AlGaN₂ (101̄0) with an α-FeSi₂ overlayer / ML-r2SCAN with HSE06 band edges (remark: this method failed a lab check) / p-type SBH 2.81 eV
Si (100) with a CuSe₂ overlayer, with Mo segregated at the interface / ML-r2SCAN with HSE06 band edges (remark: this method failed a lab check) / p-type SBH 0.77 eV
diamond (111) with a TiPt₃ overlayer / ML-r2SCAN with HSE06 band edges (remark: this method failed a lab check) / p-type SBH 1.07 eV
ZnO (101̄0) with a ZrSi overlayer / ML-r2SCAN with HSE06 band edges (remark: this method failed a lab check) / p-type SBH 2.70 eV
Si (111) with a Rh₂Ge overlayer, with C segregated at the interface / ML-r2SCAN with HSE06 band edges (remark: this method failed a lab check) / p-type SBH 0.41 eV
Ta2Ni on Ga2AsSb(001) / ML-r2SCAN with HSE06 band edges (remark: this method failed a lab check) / p-type SBH 0.20 eV
VRh3 on CdSe(000-1) / ML-r2SCAN with HSE06 band edges (remark: this method failed a lab check) / p-type SBH 1.21 eV
CdSe (0001̄) with a CrB₂ overlayer / ML-r2SCAN with HSE06 band edges (remark: this method failed a lab check) / p-type SBH 1.37 eV
AlN (101̄0) with an Y₂In overlayer / ML-r2SCAN with HSE06 band edges (remark: this method failed a lab check) / p-type SBH 3.17 eV
ScIr2 on β-Ga2O3(100) / ML-r2SCAN with HSE06 band edges (remark: this method failed a lab check) / p-type SBH 3.97 eV
CuS on AlGaN2(000-1) / ML-r2SCAN with HSE06 band edges (remark: this method failed a lab check) / p-type SBH 1.34 eV
Si (111) with a La₃Sn₇ overlayer, with S segregated at the interface / ML-r2SCAN with HSE06 band edges (remark: this method failed a lab check) / p-type SBH 0.67 eV
InGaP₂ (001) with a Be₄B overlayer / ML-r2SCAN with HSE06 band edges (remark: this method failed a lab check) / p-type SBH 1.15 eV
SiGe (100) with an YSb overlayer / ML-r2SCAN with HSE06 band edges (remark: this method failed a lab check) / p-type SBH 0.57 eV
Er5Si3 on Si(110), with segregated Sn / ML-r2SCAN with HSE06 band edges (remark: this method failed a lab check; 4f levels left out) / p-type SBH 0.75 eV
diamond (100) with a Mo₂N overlayer / ML-r2SCAN with HSE06 band edges (remark: this method failed a lab check) / p-type SBH 1.02 eV
Si (110) with a Sc₅Si₃ overlayer, with Bi segregated at the interface / ML-r2SCAN with HSE06 band edges (remark: this method failed a lab check) / p-type SBH 0.88 eV
TiSi on AlN(0001) / ML-r2SCAN with HSE06 band edges (remark: this method failed a lab check) / p-type SBH 3.12 eV
AlP (001) with a VPt overlayer / ML-r2SCAN with HSE06 band edges (remark: this method failed a lab check) / p-type SBH 1.52 eV
RuO2 on AlP(110) / ML-r2SCAN with HSE06 band edges (remark: this method failed a lab check) / p-type SBH 1.14 eV
4H-SiC (0001̄) with a MgIn overlayer / ML-r2SCAN with HSE06 band edges (remark: this method failed a lab check) / p-type SBH 0.88 eV
Si (111) with an ErAs overlayer, with Ba segregated at the interface / ML-r2SCAN with HSE06 band edges (remark: this method failed a lab check; 4f levels left out) / p-type SBH 0.55 eV
Ge (110) with a TiB₂ overlayer / ML-r2SCAN with HSE06 band edges (remark: this method failed a lab check) / p-type SBH 0.14 eV
Au2Pb on Si(111) / ML-r2SCAN with HSE06 band edges (remark: this method failed a lab check) / p-type SBH 0.37 eV
GaN (0001̄) with a NiGa overlayer / ML-r2SCAN with HSE06 band edges (remark: this method failed a lab check) / p-type SBH 2.16 eV
diamond (111) with a Cr₃Ge overlayer / ML-r2SCAN with HSE06 band edges (remark: this method failed a lab check) / p-type SBH 1.30 eV
Ga₂AsP (001) with a Pt₃Sn overlayer / ML-r2SCAN with HSE06 band edges (remark: this method failed a lab check) / p-type SBH 0.69 eV
Si (100) with a Hf₅Si₃ overlayer, with La segregated at the interface / ML-r2SCAN with HSE06 band edges (remark: this method failed a lab check) / p-type SBH 0.87 eV
Si (111) with a Pd₅B₂ overlayer / ML-r2SCAN with HSE06 band edges (remark: this method failed a lab check) / p-type SBH 0.48 eV
AlGaN₂ (0001̄) with a WIr₃ overlayer / ML-r2SCAN with HSE06 band edges (remark: this method failed a lab check) / p-type SBH 2.12 eV
Ge (111) with a VRh overlayer / ML-r2SCAN with HSE06 band edges (remark: this method failed a lab check) / p-type SBH 0.02 eV
SiGe (100) with a Rh₂Si overlayer / ML-r2SCAN with HSE06 band edges (remark: this method failed a lab check) / p-type SBH 0.27 eV